Surrogate-model predictions

Task: estimate the surrogate HSE06 result for Mg on Si's site next to interstitial Mn in diamond cubic Si.
Answer: Fermi-level-dependent binding energy at the conduction band's bottom 1.35 eV

Task: estimate the ML-predicted HSE06 result for a nearest-neighbor pair of an extra, interstitial lithium atom and molybdenum replacing an indium atom in bixbyite In2O3 (Ia-3).
Answer: binding energy (positive if they attract) (Mo_In(+2) + Li_i(+1) → Mo_In–Li_i(+3)) -0.65 eV